Estimated by a model fitted to DFT

Within surrogate HSE06, one Cu atom in place of a host Hf atom and the C interstitial on neighbouring sites in monoclinic HfO2 (space group P21/c) (remark: shallow levels aren't counted) is found to have a transition level below conduction band (-3/-5) of 1.09 eV.